Surrogate-model predictions

* wurtzite GaN (space group P63mc), Mg on Ga's site next to interstitial Co: surrogate DFT-HSE06 association energy (> 0 is attractive) for EF at the CBM 0.77 eV
* cubic gallium(III) phosphide, (Be_Ga–C_P) defect complex: ML-DFT-HSE06 association energy (> 0 is attractive) for neutral defects -0.41 eV
* HfO2 (space group Pca21), Ti on Hf's site next to interstitial H: ML-DFT-HSE06 association energy (> 0 is attractive) for (Ti_Hf–Hᵢ)[0] formed from Ti_Hf[-] + Hᵢ[+] 0.5 eV
* B1 magnesia, (Cuᵢ–Niᵢ) defect complex: estimated DFT-HSE06 association energy (> 0 is attractive) for neutral defects 0.63 eV
* zinc-blende indium(III) phosphide, (Cu_In–Te_P) defect complex: estimated DFT-HSE06 association energy (> 0 is attractive) for (Cu_In–Te_P)[-] formed from Cu_In[2-] + Te_P[+] 1.03 eV
* ordered Hf₀.₅Zr₀.₅O₂ (space group Pc, no. 7), (P_Hf–Si_Hf) defect complex, chemically ordered alloy: ML-estimated DFT-HSE06 association energy (> 0 is attractive) for (P_Hf–Si_Hf)[2+] formed from P_Hf[+] + Si_Hf[+] 0.76 eV
* θ-Al2O3 (space group C2/m), Cl on O's site next to Na on Al's site: surrogate DFT-HSE06 association energy (> 0 is attractive) for (Cl_O–Na_Al)[0] formed from Cl_O[+] + Na_Al[-] 1.48 eV
* wurtzite aluminium nitride, (Ca_Al–Re_Al) defect complex: ML-estimated DFT-HSE06 association energy (> 0 is attractive) for (Ca_Al–Re_Al)[+] formed from Ca_Al[-] + Re_Al[2+] 1.16 eV
* diamond cubic elemental silicon (space group Fd-3m, no. 227), complex formed by substitutional Te and the vanadium interstitial: ML-predicted DFT-HSE06 association energy (> 0 is attractive) for (Te_Si–vanadiumᵢ)[+] formed from Te_Si[+] + vanadiumᵢ[0] 1.02 eV
* ZB gallium(III) arsenide, (C_Ga–Beᵢ) defect complex: surrogate DFT-HSE06 association energy (> 0 is attractive) for (C_Ga–Beᵢ)[0] formed from C_Ga[0] + Beᵢ[0] 1.82 eV
* InGaZnO4 (space group P2/m), Hf on In's site next to P on Zn's site, an ordered alloy: estimated DFT-HSE06 association energy (> 0 is attractive) for (Hf_In–P_Zn)[2+] formed from Hf_In[+] + P_Zn[+] -0.08 eV
* cubic diamond (carbon), (Clᵢ–Hᵢ) defect complex: ML-estimated DFT-HSE06 association energy (> 0 is attractive) for (Clᵢ–Hᵢ)[0] formed from Clᵢ[0] + Hᵢ[0] 2.97 eV
* monoclinic gallia, (B_Ga–Y_Ga) defect complex: estimated DFT-HSE06 association energy (> 0 is attractive) for (B_Ga–Y_Ga)[+] formed from B_Ga[+] + Y_Ga[0] 0.45 eV
* zinc-blende ZnS, (Ga_S–Na_Zn) defect complex: surrogate DFT-HSE06 association energy (> 0 is attractive) for neutral defects 1.78 eV
* α-quartz silicon dioxide (space group P3₂21, no. 154), (Crᵢ–Kᵢ) defect complex: ML-predicted DFT-HSE06 association energy (> 0 is attractive) for neutral defects 2.15 eV
* zinc-blende cadmium(II) telluride (space group F-43m, no. 216), (Ba_Cd–Va_Te) defect complex: surrogate DFT-HSE06 association energy (> 0 is attractive) for (Ba_Cd–Va_Te)[0] formed from Ba_Cd[0] + Va_Te[0] 0.64 eV
* hafnon (hafnium orthosilicate), (C_Si–Zn_Hf) defect complex: surrogate DFT-HSE06 association energy (> 0 is attractive) for (C_Si–Zn_Hf)[2-] formed from C_Si[0] + Zn_Hf[2-] 0.36 eV
* 4H-carborundum, (Mg_Si–S_C) defect complex: ML-DFT-HSE06 association energy (> 0 is attractive) for (Mg_Si–S_C)[0] formed from Mg_Si[2-] + S_C[2+] 2.67 eV
* h-boron nitride, (Fe_B–Crᵢ) defect complex: ML-DFT-HSE06 association energy (> 0 is attractive) for (Fe_B–Crᵢ)[+] formed from Fe_B[0] + Crᵢ[+] 2.39 eV
* cubic Sc2O3 (space group Ia-3), Zn on Sc's site next to interstitial K: estimated DFT-HSE06 association energy (> 0 is attractive) for (Zn_Sc–Kᵢ)[+] formed from Zn_Sc[0] + Kᵢ[+] 0.6 eV
* hexagonal lanthanum(III) oxide (space group P-3m1, no. 164), (Mg_La–Mnᵢ) defect complex: estimated DFT-HSE06 association energy (> 0 is attractive) for (Mg_La–Mnᵢ)[5+] formed from Mg_La[0] + Mnᵢ[5+] 1.48 eV
* wurtzite zinc(II) oxide (space group P6₃mc, no. 186), (I_O–Te_O) defect complex: surrogate DFT-HSE06 association energy (> 0 is attractive) for (I_O–Te_O)[3+] formed from I_O[+] + Te_O[2+] -0.2 eV
* wurtzite beryllia, (Li_Be–Ta_Be) defect complex: ML-DFT-HSE06 association energy (> 0 is attractive) for EF at the VBM 0.82 eV
* rutile SnO2 (space group P42/mnm), Lu on Sn's site next to Ti on Sn's site: surrogate DFT-HSE06 association energy (> 0 is attractive) for (Lu_Sn–Ti_Sn)[2+] formed from Lu_Sn[+] + Ti_Sn[+] 0.51 eV